Ag2CuO4 (Pc, #7)
functional: ML-r²SCAN+U
vibrational free energy at 298 K: 29 meV/atom

AuGaTe2 (P4_2/m, #84)
functional: ML-r²SCAN+rVV10
vibrational free energy at 298 K: -67 meV/atom

LiTl2US4 (P2/m, #10)
functional: ML-r²SCAN+rVV10
vibrational free energy at 298 K: -43 meV/atom

Bi2VTe4 (P-3m1, #164)
functional: ML-r²SCAN+rVV10
vibrational free energy at 298 K: -65 meV/atom

AgGa5Se8 (P-42m, #111)
functional: ML-r²SCAN+rVV10
vibrational free energy at 298 K: -33 meV/atom

CoSe2 (P2_1/c, #14)
functional: ML-r2SCAN
vibrational free energy at 298 K: -14 meV/atom

CaZr4Cu2O10 (Pbam, #55)
functional: ML-r2SCAN
vibrational free energy at 298 K: 30 meV/atom

Zr4GeC3 (P63/mmc)
functional: ML-r2SCAN
vibrational free energy at 298 K: 30 meV/atom

Tl5NpO6 (C2/m, #12)
functional: ML-r2SCAN
vibrational free energy at 298 K: -31 meV/atom

AgIn3Sb2Te2 (Cmm2)
functional: ML-r²SCAN+rVV10
vibrational free energy at 298 K: -64 meV/atom

LaTlS2 (Pm, #6)
functional: ML-r²SCAN+rVV10
vibrational free energy at 298 K: -49 meV/atom

ScFeRh2Sb2 (Pmn21)
functional: ML-r2SCAN
vibrational free energy at 298 K: -22 meV/atom